Estimates from a network trained on simulations (not calculations).

With ML-r2SCAN, we obtain for CaMgPd4C2 in R-3 an interband ε2 (1.5 eV) of 17.
With ML-r2SCAN+rVV10, we obtain for Ca2ZnSb2 in Pnma (T/K = 300) a median free path (heat carriers) of 12 nm.